Estimated by a model fitted to DFT

[ML-predicted r2SCAN+rVV10] Au(110) (Fm-3m)/Mg3Sb2(10-11) (P-3m1) junction (remark: this method failed a lab check: work of separation): work of separation per unit area = 1.58 J/m²
[ML-predicted r2SCAN+rVV10] SiC(111)B (F-43m)/MoS2(0001) (R3m) junction: work of separation per unit area = 0.62 J/m²
[ML-predicted r2SCAN+rVV10] WSi2(101) (I4/mmm)/NdGa2(10-12) (P6/mmm) junction: work of separation per unit area = 2.59 J/m²
[ML-predicted r2SCAN+rVV10] TaB2(10-12) (P6/mmm)/TaC(100) (Fm-3m) junction: work of separation per unit area = 3.51 J/m²